Estimates, from a fitted model

Columns: ML-estimated band gap [eV]; ML-estimated enthalpy of formation [eV/atom]; ML-estimated thermal conductivity k [W/(m K)]
Al₃As₁₁Sb₂Sr₉ = 0.92 -1.04 1.02
Ta₀.₉₂Nb₀.₀₈AgSe₂O₇ = 3.37 -1.49 1.52
OsC₄Cl₄O₂ = 3.16 -0.50 2.31
Na₂Si₂Hg₃Se₈ = 2.27 -0.60 0.489
S0.26Se0.74 = 1.99 0.00 1.36
SrCdSiSe3.8S0.2 = 2.88 -1.15 0.72
K₅Sn₃PbAuI₁₆ = 1.49 -0.91 0.256
RbGa3O5 = 4.56 -2.22 4.30
Ge2H42C18Br9N3 [Pnma] = 3.96 -0.21 1.33
Hg₂Pt₃S₈ = 1.31 -0.31 4.45
BaMg₀.₉₂Mn₀.₀₈GeSe₄ = 2.25 -1.27 0.99
Ag0.95Cu0.05P15 = 1.46 -0.03 3.35
Zn(Nd₁₉O₂₉)₂ = 4.97 -3.70 2.73
RbEuSnS₄ = 1.57 -1.36 1.16
Li₂Ni₃As₄O₁₄ = 3.97 -1.60 3.87
Al₀.₄₉Ga₀.₅₁P = 2.38 -0.65 33.5
LuZnAsO = 1.79 -1.93 2.83
Al0.512Ga0.128In0.13B0.23N [P63mc] = 4.17 -1.12 6.6
CaEuP₂ = 0.73 -1.29 2.61
Sr2LuSbO6 = 4.09 -3.04 3.04
CaO₆ = 2.07 -0.84 1.99
Ba₀.₉₅Sr₀.₀₅As = 0.74 -1.21 0.99
Na₂Y₃AlTe₆S = 1.69 -1.43 0.71
Be₂(BO₃)(OF)·F₂O [P1] = 5.38 -2.19 3.70